Estimates, from a fitted model

For each compound: ML-estimated band gap [electronvolts]; ML-estimated melting point [kelvin]; ML-estimated compression modulus [GPa]; ML-estimated formation enthalpy [eV atom⁻¹]
GdNb0.8V0.2O4: 4.35, 1914, 160, -3.4
ZnSiH2O4: 6.08, 1035, 60, -2.1
Na0.95Cs0.05RhAgS3: 1.31, 1053, 55, -0.63
In0.94Ga0.06As0.56Sb0.44: 0.20, 932, 55, -0.21
RbIn3Cl2O4: 3.55, 1505, 51, -1.9
Ga1.6Cd0.4Ru: 0.41, 1399, 150, -0.33
N0.97K0.03: 6.80, 116, 4.3, 0.19
TbTlP2S5: 2.13, 992, 29, -0.9
Bi4Cl2O5: 2.82, 1039, 44, -1.3
KCuDySe3: 1.48, 1272, 37, -1.4
BaTl2GeO4: 3.28, 1177, 42, -1.8
Sb2Sn14S3Se14: 0.82, 871, 31, -0.40
As0.1P0.9: 0.39, 861, 27, -0.04
Al2PAs: 2.17, 2114, 80, -0.71
FHfN: 3.33, 2222, 180, -2.8
TiCoS3: 0.37, 1346, 64, -1.1
Al0.96Ga0.04N: 5.93, 2612, 210, -1.6
Dy3GaMoO9 (space group P63, #173): 3.08, 1824, 150, -3.1
Sb2Sr3: 1.20, 1695, 35, -1.1
SrNa4(BO3)2: 5.09, 1328, 59, -2.5
CeErS2.7Se0.3: 1.57, 1948, 79, -2.4
In1.75Ga0.25Se3: 1.89, 1151, 34, -0.66
Cd0.98Zn0.02S: 2.45, 1649, 61, -0.78
RbInTe2: 1.88, 1044, 17, -0.8
Ce5As2O9Cl3 (space group Pbcm): 2.90, 1693, 80, -3.1
Rb10Ge2O9 (space group P21/c, #14): 3.53, 1024, 32, -1.8
Cu3TaOSe3 (space group R3m): 2.33, 1285, 41, -0.75
Cd12Ge17(Pr4O29)2: 3.80, 1573, 110, -2.2
GaSe0.2Te0.8: 1.54, 1099, 35, -0.58
Ba0.15Ca0.85F2: 10.91, 1506, 76, -4.2
Bi2S2FBr: 1.71, 816, 34, -0.9
Li0.98Zn0.02Ge1.95Ga0.05N3: 3.84, 1592, 140, -0.51